Approximate values: calculated results with some random noise added.

For oxygen substituted for arsenic or phosphorus at the interface between In<sub>0.5</sub>Al<sub>0.5</sub>As and the InP(001) substrate (1.43×10¹⁴ atoms/cm²), the dopant energy at the interface relative to that in bulk In<sub>0.5</sub>Al<sub>0.5</sub>As at the approximate DFT (r2SCAN) level of theory is 0.42 eV.
The value we adopt for the approximate r2SCAN with HSE06 band edges n-type Schottky barrier height of LaNi3 on Si(111) (remark: this method failed its lab check) is 0.1 eV.
The short answer is that the approximate hybrid DFT (HSE06) three-dimensional migration energy for Al migration by the interstitial mechanism in BN (F-43m, zinc-blende, charge +3) is 2.38 eV.
We consider Pt migration by the interstitial mechanism in ZnS (F-43m, zinc-blende, charge 0), for which the approximate hybrid DFT (HSE06) three-dimensional migration energy is 1.4 eV.
With approximate hybrid DFT (HSE06), the E(+4/+6) - E<sub>VBM</sub> for Be on Al's site next to C on N's site in wurtzite AlN (P63mc) (remark: Be_Al–C_N(+6) can rearrange into a lower defect; Be_Al–C_N(+6) may not be converged; Be_Al–C_N(+4) may not be converged) is -0.37 eV.
The approximate hybrid DFT (HSE06) functional places the E(impurity at interface) − E(impurity in bulk Si) for the Si<sub>0.75</sub>Ge<sub>0.25</sub>/Si(001) heterostructure with an interfacial Ge or Si atom replaced by Mg (1.69×10¹⁴ atoms/cm²) (remark: the alloy is an ordered stand-in) at -0.28 eV.
Going by approximate DFT (r2SCAN), the 2D migration barrier in the (0 0 1) plane for interstitial chromium (Cr<sub>i</sub>) diffusion in CSi (P6<sub>3</sub>mc, #186, 4H, charge state 0) (remark: At the highest saddle the closed shell isn't the lowest electronic state; If the spin changes on the way, to 2 unpaired electrons, the barrier in r2SCAN in the smaller cell could be as low as 3.01 eV; If the spin changes on the way, to 4 unpaired electrons, the barrier in r2SCAN could be as low as 2.60 eV; If the spin changes on the way, to 4 unpaired electrons, the barrier in HSE06 could be as low as 2.50 eV) should be about 3.37 eV.
Question: For the InAlN (In content 25%)/InGaN (In content 6.25%) interface, coherently strained to (0001)-oriented GaN (remark: this method failed a lab check: barrier for holes), what is the band offset VBM(In<sub>0.25</sub>Al<sub>0.75</sub>N) − VBM(In<sub>0.0625</sub>Ga<sub>0.9375</sub>N) in approximate HSE06 + spin-orbit coupling? Answer: -0.20 eV.
The approximate r2SCAN+rVV10 with HSE06 band edges functional places the band offset VBM(SnS<sub>2</sub>) − VBM(arsenene) for arsenene on SnS2 (remark: this method failed a lab check: barrier for holes) at -1.93 eV.
With approximate hybrid DFT (HSE06), the binding energy of the complex for neutral pair from neutral constituents (> 0 is attractive) for aluminum at the hafnium position paired with nitrogen at the oxygen position in polar orthorhombic HfO<sub>2</sub> (Pca2<sub>1</sub>, #29) is about 1.39 eV.
As for the InAlN (In content 37.5%)/AlGaN (Al content 56.25%) interface, coherently strained to (0001)-oriented GaN, the band offset CBM(Al<sub>0.5625</sub>Ga<sub>0.4375</sub>N) − CBM(In<sub>0.375</sub>Al<sub>0.625</sub>N) with approximate HSE06 + spin-orbit coupling comes out at about 1.17 eV.
